Predictions of a model fitted to DFT for known or invented materials (not calculations):

Q: What does ML-r²SCAN give for amorphous Zn0.46Sn0.24W0.18Al0.12O1.66 (remark: a learned potential made the glass)?
A: The static dielectric constant is 13.6.

Task: estimate the ML-r²SCAN result for amorphous In0.39Ba0.31Zn0.3O1.195 (remark: a learned potential made the glass).
Answer: static dielectric constant 14.5